# ML estimates for materials that may not exist (not simulated directly)

Within ML-DFT (r2SCAN), tetragonal Na$_{2}$Pt$_{3}$Sb in No. 105 is found to have an enthalpy of formation of -0.40 eV per atom.

Within ML-DFT (r2SCAN), Bi-doped W at 550 K is found to have a GB segregation free energy of -2.33 eV.

YO$_{x}$N$_{y}$ glass (N/(N+O) = 0.18) was studied in ML-r2SCAN with HSE06's shift (remark: a learned potential made the glass; this method failed a lab check), where its estimated optical band gap (Tauc) equals 3.43 eV.

Within ML-HSE06 with spin–orbit coupling, Zn0.5Cd0.25Mg0.25S0.6875Se0.3125/Si0.34375Sb0.65625 on Ge0.9Sn0.1(110) (remark: this method failed a lab check) is found to have a valence band lineup (Zn$_{0.5}$Cd$_{0.25}$Mg$_{0.25}$S$_{0.6875}$Se$_{0.3125}$ measured from Si$_{0.34375}$Sb$_{0.65625}$) of -2.28 eV.

MgDy2Al2O7 in I4/mmm was studied in ML-DFT (r2SCAN), where its hole effective mass m$_{p}$* equals 1.46 m₀.

Within ML-hybrid DFT (HSE06), monoclinic BaBr$_{4}$RbTl in No. 11 is found to have an estimated VBM–CBM gap of 4.73 eV.

Within ML-DFT (r2SCAN), rhombohedral AuGe$_{2}$Sc$_{2}$ in No. 166 is found to have an ω$_{p}$ of 3.42 eV.

Ga as a dilute alloying solute in bcc Ta was studied in ML-DFT (r2SCAN), where its solution energy relative to the elemental solute equals -0.40 eV.

Within ML-DFT (r2SCAN), rhombohedral O$_{4}$PdZn$_{2}$ in No. 148 is found to have a static relative permittivity of 11.5.

The (0 0 1) face of orthorhombic Co$_{3}$Ti$_{4}$ in No. 63 was studied in an ML model of the study of adsorption in HSE06 (starting from r2SCAN+rVV10's structures), where its HSE06 ΔE$_{ads}$(H) equals -1.12 eV.

Within ML-DFT (r2SCAN), monoclinic LaO$_{4}$P in No. 14 is found to have a static relative permittivity of 12.4.

the cubic ScPt(110)/SiO$_{2}$(001) (P4$_{1}$2$_{1}$2) contact was studied in ML-r2SCAN+rVV10 with HSE06 band edges (remark: this method failed a lab check), where its n-type barrier height equals 2.74 eV.